* Pd(001) on V2C(110) (ζ-Fe2N structure): ML-r²SCAN+rVV10 (remark: this method failed a lab check) work of interfacial separation per unit area 4.6 J m⁻²